ML estimates for possibly hypothetical materials (not first-principles results).

- monoclinic Nb2O5(100)/orthorhombic LiB3O5(210), fit 2: ML-r2SCAN+rVV10 (remark: this method failed a lab check) work of separation 0.97 J/m²
- monoclinic Bi2Se3O10(110)/trigonal CdAs2O6(10-10): ML-r2SCAN+rVV10 (remark: this method failed a lab check) work of separation 0.64 J/m²
- monoclinic BiO2(001)/monoclinic La2SiO5(10-1): ML-r2SCAN+rVV10 (remark: this method failed a lab check) work of separation 1.07 J/m²
- pyrite-type PdSb2(100)/tetragonal K2HgO2(001): ML-r2SCAN+rVV10 (remark: this method failed a lab check) work of separation 0.27 J/m²
- P6/mmm YCu5(10-10) on I41/amd CaCrO4(100): ML-r2SCAN+rVV10 (remark: this method failed a lab check) work of separation 2.46 J/m²
- tetragonal SrO2(001)/orthorhombic CaSO4(100): ML-r2SCAN+rVV10 (remark: this method failed a lab check) work of separation 0.41 J/m²
- cubic NaF(100)/cubic GaSb(110), fit 2: ML-r2SCAN+rVV10 (remark: this method failed a lab check) work of separation 0.15 J/m²
- trigonal Nd2O2Se(0001)/orthorhombic Pd3B(010), fit 3: ML-r2SCAN+rVV10 (remark: this method failed a lab check) work of separation 1.46 J/m²
- I4/mmm In(101) on Pm-3m RuAl(110): ML-r2SCAN+rVV10 (remark: this method failed a lab check) work of separation 2.61 J/m²
- Fm-3m KCl(100) on Fd-3m Ge(110): ML-r2SCAN+rVV10 (remark: this method failed a lab check) work of separation 0.18 J/m²
- Ccce AuSn4(010) on Fm-3m KBr(100): ML-r2SCAN+rVV10 (remark: this method failed a lab check) work of separation 0.25 J/m²
- CaF2-type NiSi2(110)/face-centered cubic Al(111): ML-r2SCAN+rVV10 (remark: this method failed a lab check) work of separation 2.01 J/m²
- rhombohedral TlBiS2(0001)/cubic GaN(110): ML-r2SCAN+rVV10 (remark: this method failed a lab check) work of separation 0.49 J/m²
- orthorhombic HfSi2(010)/zinc-blende BN(110): ML-r2SCAN+rVV10 (remark: this method failed a lab check) work of separation 1.91 J/m²
- cubic Ar(100)/cubic SnTe(110): ML-r2SCAN+rVV10 (remark: this method failed a lab check) work of separation 0.12 J/m²
- tetragonal Sn(110)/cubic BaSnO3(110), fit 4: ML-r2SCAN+rVV10 (remark: this method failed a lab check) work of separation 1.25 J/m²